triclinic InGaAg₂Hg₄S₈ (space group P1̄, triclinic); ML-GW (G0W0 from HSE06); estimated energy band gap 1.46 eV
monoclinic VOI₂Cl (space group Cm, monoclinic); ML-HSE; estimated energy band gap 0.86 eV
Zr8O3N2 (space group C2/m); ML-HSE; estimated energy band gap 0.00 eV
orthorhombic NaCaCo₂F₇ (space group Imma, orthorhombic); ML-HSE; estimated energy band gap 4.94 eV
TlSnGaF6 (space group P1); ML-HSE; estimated energy band gap 4.87 eV
monoclinic BaMo₃(BO₃)₄ (space group C2, monoclinic); ML-HSE; estimated energy band gap 1.27 eV
monoclinic RbSeO₂F (space group P2₁/m, monoclinic); ML-HSE; estimated energy band gap 4.80 eV
orthorhombic Y₄AlTe₃ (space group Cmmm, orthorhombic); ML-HSE; estimated energy band gap 0.00 eV
tetragonal Cd₂SnSiN₄ (space group I4̄2m, tetragonal); ML-HSE; estimated energy band gap 1.28 eV
monoclinic Ti₈TaBi₂ (space group C2/m, monoclinic); ML-HSE; estimated energy band gap 0.00 eV
Cu2MgGeSe4 (space group I-42m); ML-HSE; estimated energy band gap 1.22 eV
orthorhombic CsNaNb₂O₆ (space group Amm2, orthorhombic); ML-HSE; estimated energy band gap 3.51 eV
rhombohedral Ca₇Mg₃Se₈S₂ (space group R3̄c, rhombohedral); ML-HSE; estimated energy band gap 3.29 eV
tetragonal YbAtF (space group P4/nmm, tetragonal); ML-HSE; estimated energy band gap 2.73 eV
monoclinic SiGeS₃ (space group P2₁/m, monoclinic); ML-HSE; estimated energy band gap 1.92 eV
Ra3OS2 (space group P-3m1); ML-HSE; estimated energy band gap 3.08 eV